Estimated by a model fitted to DFT

Compound; Symmetry; Case; Method; Remark; (-2/0) charge transition level below the CBM [eV]
polar orthorhombic HfO2; Pca2_1, No. 29; (F_O–Lu_Hf) defect complex; estimated hybrid DFT (HSE06); shallow levels aren't counted; 0.46